# Machine-learning estimates for possibly hypothetical materials (not simulated directly)

We ran ML-r²SCAN+rVV10 with HSE06 band edges on hexagonal Lu(10-10) deposited on cubic GaSb(100), fit 2 (remark: this method failed a lab check) and found that its electron barrier is 0.44 eV.
We ran ML-r2SCAN on AuPt2LuMg4 (R-3m) and found that its plasma frequency is 5.88 eV.
We ran ML-r2SCAN on the (10-17) surface of Al5Si4 (R-3m) and found that its surface energy is 0.85 J/m2.
When Pd15HfGe4 (P4/mmm) is calculated with ML-r2SCAN, the phonon-limited resistivity at 300 K is 46 μΩ cm.